Estimated by a model fitted to DFT

Fm-3m CaS(100) on I-42m Cu2CdGeTe4(001)
functional: estimated r2SCAN+rVV10
separation work: 0.5 J m⁻²

cubic CoGa(111)/cubic MgPd(111)
functional: estimated r2SCAN+rVV10
separation work: 3.12 J m⁻²

fcc Cu(111)/rosiaite-type PbSb₂O₆(11-20)
functional: estimated r2SCAN+rVV10
remark: this method failed a lab check: work of separation
separation work: 1.42 J m⁻²

orthorhombic Y₃Ge₅(001)/anti-ThCr2Si2-type Gd₂BiO₂(001)
functional: estimated r2SCAN+rVV10
separation work: 1.95 J m⁻²

cubic ZrRh₃(110)/tetragonal CaHCl(001)
functional: estimated r2SCAN+rVV10
remark: this method failed a lab check: work of separation
separation work: 0.75 J m⁻²

rock-salt GdSb(100)/cubic TaN(100)
functional: estimated r2SCAN+rVV10
separation work: 1.9 J m⁻²

Ce(111) coating on Ta₂Si(112)
functional: estimated r2SCAN+rVV10
remark: this method has passed no lab check, and failed one on pairs that react
ideal work of separation (W_sep): 3.34 J m⁻²

D03 Fe₃Al(100)/C49 ZrSi₂(001)
functional: estimated r2SCAN+rVV10
separation work: 3.4 J m⁻²

fcc Pb(100)/tetragonal AgInSe₂(103)
functional: estimated r2SCAN+rVV10
remark: this method failed a lab check: work of separation
separation work: 0.67 J m⁻²

Pm-3n W(100) on Cmcm ZrSi2(010)
functional: estimated r2SCAN+rVV10
separation work: 5.59 J m⁻²

cubic PbSe(110)/cubic SnTe(100)
functional: estimated r2SCAN+rVV10
separation work: 0.44 J m⁻²

Fm-3m InTe(111) on Fm-3m Ni(100)
functional: estimated r2SCAN+rVV10
separation work: 2.04 J m⁻²